Estimated by a model fitted to DFT

[surrogate HSE06] beta-trisilicon tetranitride (space group P63/m, no. 176), substitutional Sr impurity at the Si site paired with a substitutional Sc impurity at the Si site: binding energy (positive if they attract) (Sc_Si(-1) + Sr_Si(+1) → Sc_Si–Sr_Si(0)) = 0.86 eV